{"compound": "YPSe3", "space_group": "P-1, no. 2", "method": "ML-r2SCAN shifted to the HSE06 gap + spin-orbit coupling", "threshold energy for direct absorption of 1 per micrometer [eV]": 2.0}
{"compound": "wurtz-kesterite Li2CoSnS4", "method": "ML-r2SCAN shifted to the HSE06 gap", "threshold energy for direct absorption of 1 per micrometer [eV]": 3.1}